According to ML-r2SCAN+rVV10 with HSE06 band edges, InSe(0001) (R3m)/SrZnF4(112) (I41/a) has a valence band offset of InSe with respect to SrZnF4 of 4.17 eV.
At the ML-r2SCAN+rVV10 with HSE06 band edges level, Mg2Sn(111) (Fm-3m)/GaAs(111)A (F-43m), fit 2 shows a valence band offset of Mg2Sn with respect to GaAs of 0.51 eV.
According to ML-r2SCAN+rVV10 with HSE06 band edges, CaAl2As2(11-20) (R-3m)/BaSiF6(11-20) (R-3m) has a valence band offset of CaAl2As2 with respect to BaSiF6 of 7.04 eV.
At the ML-r2SCAN+rVV10 with HSE06 band edges level, Mg3P2O8(011) (P21/c)/Sr4P2O(101) (I4/mmm) shows a valence band offset of Mg3P2O8 with respect to Sr4P2O of -4.74 eV.
At the ML-r2SCAN+rVV10 with HSE06 band edges level, LaOS(110) (Cmce)/InSe(0001) (P63/mmc) shows a valence band offset of LaOS with respect to InSe of 1.25 eV.
At the ML-r2SCAN+rVV10 with HSE06 band edges level, Mg3P2(110) (Ia-3)/GdGaO3(100) (Pnma) (remark: 4f levels left out) shows a valence band offset of Mg3P2 with respect to GdGaO3 of 2.88 eV.
According to ML-r2SCAN+rVV10 with HSE06 band edges, SrCN2(01-12) (R-3m)/AgI(111)B (F-43m) has a valence band offset of SrCN2 with respect to AgI of 0.13 eV.
According to ML-r2SCAN+rVV10 with HSE06 band edges, LaCuO2(11-20) (R-3m)/SiC(110) (F-43m) has a valence band offset of LaCuO2 with respect to SiC of -0.54 eV.